# Learned estimates of DFT results for known or invented materials (not simulated directly)

Sc2V6GaSn4Au (Cc)
functional: ML-r2SCAN
universal anisotropy index: 0.171

hexagonal V₅Sn₃S (P6₃/mcm, #193)
functional: ML-r2SCAN
universal anisotropy index: 0.065

hexagonal Ta₄Ga₃Mo₁₀Au₉ (P6₃/mmc, #194)
functional: ML-r2SCAN
universal anisotropy index: 0.34

monoclinic LaTbY₂S₆ (P2₁/c, #14)
functional: ML-r2SCAN
universal anisotropy index: 0.35

tetragonal ordered Mg₃Ga₀.₅Al₀.₅ (P4₂/mcm, #132)
functional: ML-r2SCAN
universal anisotropy index: 0.162

orthorhombic MgTiB (Pnma, #62)
functional: ML-r2SCAN
universal anisotropy index: 0.94

monoclinic Y₂Au₄Zn (C2/m, #12)
functional: ML-r2SCAN
universal anisotropy index: 0.93

tetragonal Nd₃Y₂Tl₅GaOsRh (P4̄m2, #115)
functional: ML-r2SCAN
universal anisotropy index: 0.40

monoclinic ZrTi₄C (C2/c, #15)
functional: ML-r2SCAN
universal anisotropy index: 0.43

rhombohedral Si₄Co₃ (R3̄m, #166)
functional: ML-r2SCAN
universal anisotropy index: 0.91

trigonal CoAu₃Al₆ (P3m1, #156)
functional: ML-r2SCAN
universal anisotropy index: 0.272

Lu3Si6N11 (P4bm)
functional: ML-r2SCAN
universal anisotropy index: 0.37

tetragonal HgIn₂Te₄ (I4̄, #82)
functional: ML-r2SCAN+rVV10
universal anisotropy index: 0.86

hexagonal Mn₄AlC₃ (P6₃/mmc, #194)
functional: ML-r2SCAN
universal anisotropy index: 0.048

Sc4Ni2Pt (R-3m)
functional: ML-r2SCAN
universal anisotropy index: 0.35

tetragonal Si₆Sn₂BiSb₂As (I4/mmm, #139)
functional: ML-r2SCAN+rVV10
universal anisotropy index: 1.25

ZrNi4 (C2/m)
functional: ML-r2SCAN
universal anisotropy index: 0.38

Ti2TaW2Mo4 (C2/m)
functional: ML-r2SCAN
universal anisotropy index: 0.29

monoclinic AlSi₂PtRh₂S₉ (P2₁/m, #11)
functional: ML-r2SCAN+rVV10
universal anisotropy index: 2.75

Sr5Ge4Al (P4/mmm)
functional: ML-r2SCAN
universal anisotropy index: 0.279

MnCu2Sc (Fm-3m)
functional: ML-r2SCAN
universal anisotropy index: 1.52

hexagonal BaBe₂(AlO₃)F₃ (P6₃, #173)
functional: ML-r2SCAN
universal anisotropy index: 0.81

hexagonal Co₃O (P6₃22, #182)
functional: ML-r2SCAN
universal anisotropy index: 0.112

orthorhombic Sr₃LaIn₆Pd₂ (P222₁, #17)
functional: ML-r2SCAN
universal anisotropy index: 0.32